{"formula": "rhombohedral YAl₃Zn₄P₄Se₄", "sg": "R3m, rhombohedral", "xc": "ML-r2SCAN shifted to the HSE06 gap", "photovoltaic efficiency limit of a 0.5 μm film from direct optical transitions [%]": 6}